ML-r2SCAN meta-GGA predicts that manganese monosilicide [#187] has a mean linear CTE at 300 K of 10 ppm/K. ML-r2SCAN, quasi-harmonic to first order gives BaIn2Ge2 [#164] a mean linear thermal expansion coefficient at 300 K from r2SCAN of 13 ppm/K. ML-r2SCAN+rVV10, quasi-harmonic to first order predicts that BiAgTe2 [#166] has a mean linear thermal expansion coefficient at 300 K from r2SCAN of 22 ppm/K. ML-r2SCAN meta-GGA predicts that pyrochlore Lu2Ru2O7 has a mean linear CTE at 300 K of 8 ppm/K. ML-r2SCAN, quasi-harmonic to first order predicts that KTlGeTe5 [#4] has a mean linear thermal expansion coefficient at 300 K from r2SCAN of 26 ppm/K. ML-r2SCAN, quasi-harmonic to first order predicts that NbAu7 [#47] has a mean linear thermal expansion coefficient at 300 K from r2SCAN of 16 ppm/K. ML-r2SCAN meta-GGA predicts that SrIrSb2 [Cmcm] has a mean linear CTE at 300 K of 12 ppm/K. ML-r2SCAN, quasi-harmonic to first order predicts that Ta2Al [#62] has a mean linear thermal expansion coefficient at 300 K from r2SCAN of 6 ppm/K. ML-r2SCAN meta-GGA gives Y9Ti3In3N5 [#63] a mean linear CTE at 300 K of 9 ppm/K. ML-r2SCAN meta-GGA predicts that CaCu2O3 [#65] has a mean linear CTE at 300 K of 12 ppm/K. ML-r2SCAN, quasi-harmonic to first order predicts that MnV4 [#65] has a mean linear thermal expansion coefficient at 300 K from r2SCAN of 10 ppm/K. ML-r2SCAN meta-GGA predicts that ordered ZrGe0.5Si0.5 [#11] has a mean linear CTE at 300 K of 8 ppm/K. ML-r2SCAN, quasi-harmonic to first order gives Nb3SnC2 [#194] a mean linear thermal expansion coefficient at 300 K from r2SCAN of 7 ppm/K. ML-r2SCAN, quasi-harmonic to first order gives Lu5Hf5Al3Zn3 [#140] a mean linear thermal expansion coefficient at 300 K from r2SCAN of 9 ppm/K. ML-r2SCAN, quasi-harmonic to first order predicts that Sr6Mg23Zn [#225] has a mean linear thermal expansion coefficient at 300 K from r2SCAN of 19 ppm/K. ML-r2SCAN, quasi-harmonic to first order predicts that Sr2ZrSnO6 [#225] has a mean linear thermal expansion coefficient at 300 K from r2SCAN of 7 ppm/K.